Crystal  Space group  System  Functional  Remark  Result
GaAg$_{3}$Si$_{5}$ (100)  Fmm2, No. 42  -  ML-r2SCAN meta-GGA  -  workfunction 4.6 eV
ZnBe$_{2}$Se$_{3}$  Fdd2, No. 43  migration of the Be interstitial, ion charge: 2, path: the easiest  ML-r2SCAN on a learned potential's paths  -  activation energy for migration 0.5 eV
V$_{5}$K$_{3}$O$_{14}$  P31m, No. 157  -  ML-r2SCANh  without LO-TO splitting  highest optical phonon frequency at Γ 1052 1/cm
YLuO3/PbZr0.25Ge0.75O3 on NdGaO3(001)  -  -  an ML model of a dielectric-dependent hybrid + SOC  this method failed a lab check  CBO (PbZr$_{0.25}$Ge$_{0.75}$O$_{3}$ relative to YLuO$_{3}$) -3.0 eV
HfZrS2  R-3m  -  ML-r2SCAN+rVV10  -  B$_{0}$ 152 GPa
amorphous Ge28Si40Sn32  -  -  ML-r2SCAN+rVV10  a learned potential made the glass  formation energy per atom 0.2 eV/atom
interface between RhGe and CdSe(0001)  -  -  ML-r2SCAN with HSE06 band edges  this method failed a lab check  n-type SBH 0.0 eV
AuAgTiHf  P4mm, No. 99  -  ML-r2SCAN meta-GGA  -  B$_{0}$ 138 GPa
amorphous SiO$_{2}$/HfO$_{2}$ gate stack with 75% Ti–25% Mg oxide dipole layer  -  -  ML-r2SCAN meta-GGA  a learned potential made the glass; this method failed a lab check; the HfO2 is largely crystalline  change in threshold voltage -0.13 V
4H SiC(11-20) on top of orthorhombic Rb$_{2}$P$_{3}$(011)  -  -  ML-r2SCAN+rVV10  this method failed a lab check  ideal work of separation 0.7 J/m^2
Sn$_{9}$Rh$_{2}$Ba  C2/c, No. 15  -  ML-G0W0 from HSE06 with spin-orbit coupling  -  predicted band gap 0.2 eV
Ni$_{2}$BaP$_{4}$  P6$_{2}$22, No. 180  point defect $\mathrm{v_{Ni}}^{0}$, under nickel-rich conditions  ML-r2SCAN meta-GGA  -  formation enthalpy 1.6 eV